Rough figures, taken from calculations and perturbed at random

Task: estimate the approximate HSE06 result for the Si_La–O_i complex in A-La2O3 (remark: the host may rearrange around Si_La–O_i(-3)).
Answer: transition level ε(-/3-) measured from the VBM 5.36 eV